YbNiSm is associated with an ML-estimated bulk modulus of 48.7 gigapascals.